Values estimated by a neural network for possibly hypothetical materials (not first-principles results)

| crystal | space group | theory | modulus of elasticity in shear [GPa] |
|---|---|---|---|
| MgGe2In | P4/mmm, No. 123 | ML-r2SCAN | 10.4 |